A fitted model's guesses for materials that may not exist

crystal	space group	functional	predicted band gap [eV]
yttrium antimonide	Fm-3m	ML-r2SCAN+rVV10	0.00
Ba2Ti9Fe3Te19	R-3m	ML-vdW-DF3-opt2	0.00
Cs2KNbS4	C2/m	ML-r2SCAN+rVV10	2.71
C20H22N2Se10S2Be	C2/m	ML-r2SCAN+rVV10	1.34
Ta4Ga2Ni2Pd9Rh2Au	P1	ML-r2SCAN	0.00
Ni4Ge3As3Pt8	I4/m	ML-r2SCAN	0.00
Au5Ge2	C2/c	ML-r2SCAN	0.00
BaVSi3O9	Cc	ML-r2SCAN+U	1.58
HfMn2Pd4Sb4	Pmma	ML-r2SCAN	0.00
La6Al29Fe4Cu9Si12	Pmn21	ML-r2SCAN	0.00
Sr8Zr7VO24	P-1	ML-r2SCAN	0.76
Ti4Bi2Te	I4/mmm	ML-r2SCAN	0.00
MoPtBe4	F-43m	ML-r2SCAN	0.00
FeRh3O6	Pc	ML-r2SCAN+U	0.95
LaNi2Cu2Au2ZnSn2	Imm2	ML-r2SCAN	0.00
Ra2YPuO6	Fm-3m	ML-r2SCAN	1.36